Surrogate-model predictions

compound	theory	remark	work per unit area to separate the interface into two free surfaces [J/m2]
Nb$_2$Se(001)/Bi$_4$Si$_3$O$_{12}$(110)	surrogate r2SCAN+rVV10	this method failed a lab check: work of separation	0.83
Cu$_2$O(110)/CdSnAs$_2$(110)	surrogate r2SCAN+rVV10	-	1.25
Fe$_3$O$_4$(100)/SiSe$_2$(110)	surrogate r2SCAN+rVV10	this method failed a lab check: work of separation	0.36
RhTe(10$\bar{1}$1)/Hf$_3$Te$_2$(001)	surrogate r2SCAN+rVV10	-	0.72